# Learned estimates of DFT results for materials that may not exist (not simulated directly)

Task: estimate the ML-r2SCAN with HSE06 band edges result for substitutional zirconium on the holmium site in monoclinic Ho3LiGe2O8F2 (C2/c, No. 15) (in the growth that favours it most) (remark: further charges may be stable).
Answer: formation energy for EF in the middle of the band gap 0.1 eV

Task: estimate the ML-r2SCAN with HSE06 band edges result for substitutional rhenium on the copper site in tetragonal HgCuAgGeS4 (I-4, No. 82) (in the growth that favours it most) (remark: further charges may be stable).
Answer: formation energy for EF in the middle of the band gap 2.4 eV

Q: What does ML-r2SCAN+rVV10 with HSE06 band edges give for Pa vacancy in K5PaS5 (Imma) (in the growth that favours it most) (remark: further charges may be stable)?
A: The formation energy for EF in the middle of the band gap is 2.9 eV.

Task: estimate the ML-r2SCAN with HSE06 band edges result for substitutional iron on the magnesium site in monoclinic Al14Mg3O24 (Cm, No. 8) (in the growth that favours it most) (remark: further charges may be stable).
Answer: formation energy for EF in the middle of the band gap 0.2 eV

Task: estimate the ML-r2SCAN with HSE06 band edges result for a strontium vacancy defect in stillwellite-type strontium borophosphate (in the growth that favours it most) (remark: further charges may be stable).
Answer: formation energy for EF in the middle of the band gap -0.6 eV

Task: estimate the ML model of the study of a defect (r2SCAN, against HSE06's band edges) result for an oxygen vacancy defect in rhombohedral magnesium zirconate (R3c, No. 161) (remark: further charges may be stable).
Answer: defect formation energy at mid-gap under the most favorable growth conditions -0.1 eV

Task: estimate the ML model of the study of a defect (r2SCAN, against HSE06's band edges) result for zinc in an interstitial position in orthorhombic Cu2TlSbTe2S2 (Cmm2, No. 35) (remark: further charges may be stable).
Answer: defect formation energy at mid-gap under the most favorable growth conditions 1.8 eV

Q: What does ML-r2SCAN with HSE06 band edges give for Zn on Cr's site in GaCr3TiSe8 (R3m) (in the growth that favours it most) (remark: further charges may be stable)?
A: The formation energy for EF in the middle of the band gap is 0.8 eV.

Task: estimate the ML-r2SCAN+rVV10 with HSE06 band edges result for a francium vacancy defect in rhombohedral GdFrTe2 (R-3m, No. 166) (in the growth that favours it most) (remark: further charges may be stable).
Answer: formation energy for EF in the middle of the band gap 0.1 eV

Q: What does ML-r2SCAN+rVV10 with HSE06 band edges give for substitutional molybdenum on the calcium site in orthorhombic Rh2CaO4 (Pnma, No. 62) (in the growth that favours it most) (remark: further charges may be stable)?
A: The formation energy for EF in the middle of the band gap is 2.9 eV.

Task: estimate the ML-r2SCAN with HSE06 band edges result for an oxygen vacancy defect in monoclinic Ga2Mg2O5 (P2/m, No. 10) (in the growth that favours it most) (remark: further charges may be stable).
Answer: formation energy for EF in the middle of the band gap 0.5 eV

Q: What does ML-r2SCAN with HSE06 band edges give for substitutional lithium on the copper site in monoclinic In5CuTe8 (C2, No. 5) (in the growth that favours it most) (remark: further charges may be stable)?
A: The formation energy for EF in the middle of the band gap is 0.2 eV.

Q: What does ML-r2SCAN+rVV10 with HSE06 band edges give for substitutional sulfur on the phosphorus site in hexagonal In2SrP2 (P63/mmc, No. 194) (in the growth that favours it most) (remark: further charges may be stable)?
A: The formation energy for EF in the middle of the band gap is 1.4 eV.

Task: estimate the ML-r2SCAN with HSE06 band edges result for a strontium vacancy defect in tetragonal Sr4GeP4 (P42/nmc, No. 137) (in the growth that favours it most) (remark: further charges may be stable).
Answer: formation energy for EF in the middle of the band gap 2.9 eV

Q: What does ML-r2SCAN with HSE06 band edges give for substitutional aluminum on the beryllium site in tetragonal ordered BeSn0.5Si0.5As2 (I-4, No. 82) (in the growth that favours it most) (remark: further charges may be stable)?
A: The formation energy for EF in the middle of the band gap is 0.4 eV.

Task: estimate the ML-r2SCAN with HSE06 band edges result for substitutional oxygen on the nitrogen site in monoclinic SrSiN2 (P21/c, No. 14) (in the growth that favours it most) (remark: further charges may be stable).
Answer: formation energy for EF in the middle of the band gap 0.6 eV

Task: estimate the ML model of the study of a defect (r2SCAN+rVV10, against HSE06's band edges) result for hydrogen in an interstitial position in monoclinic Cu9VNb2Se4S8 (C2, No. 5) (remark: further charges may be stable).
Answer: defect formation energy at mid-gap under the most favorable growth conditions 1.8 eV

Q: What does ML-r2SCAN with HSE06 band edges give for a titanium self-interstitial in orthorhombic Ti3Ca4O10 (Fmm2, No. 42) (in the growth that favours it most) (remark: further charges may be stable)?
A: The formation energy for EF in the middle of the band gap is -2.7 eV.

Q: What does an ML model of the study of a defect (r2SCAN+rVV10, against HSE06's band edges) give for substitutional phosphorus on the silicon site in monoclinic CdAg2SiSe3S (Cm, No. 8) (remark: further charges may be stable)?
A: The defect formation energy at mid-gap under the most favorable growth conditions is 1.0 eV.

Task: estimate the ML-r2SCAN with HSE06 band edges result for In on Ti's site in KSc5Ti2Al2O15 (Pc) (in the growth that favours it most) (remark: further charges may be stable).
Answer: formation energy for EF in the middle of the band gap 0.5 eV

Q: What does an ML model of the study of a defect (r2SCAN, against HSE06's band edges, with one trapped carrier's self-interaction removed) give for Al on N's site in SrBiO2(NO3) (Cm) (remark: further charges may be stable)?
A: The defect formation energy at mid-gap under the most favorable growth conditions is 2.3 eV.

Q: What does ML-r2SCAN+rVV10 with HSE06 band edges give for Cl on S's site in Zr2SeS3 (C2/m) (in the growth that favours it most) (remark: further charges may be stable)?
A: The formation energy for EF in the middle of the band gap is -0.4 eV.

Task: estimate the ML-r2SCAN with HSE06 band edges result for antisite cadmium on the sodium sublattice in orthorhombic CdNaAs (Pmna, No. 53) (in the growth that favours it most) (remark: further charges may be stable).
Answer: formation energy for EF in the middle of the band gap 0.3 eV

Task: estimate the ML model of the study of a defect (r2SCAN, against HSE06's band edges) result for bromine in an interstitial position in hexagonal barium oxide (P63/mmc, No. 194) (remark: further charges may be stable).
Answer: defect formation energy at mid-gap under the most favorable growth conditions 4.6 eV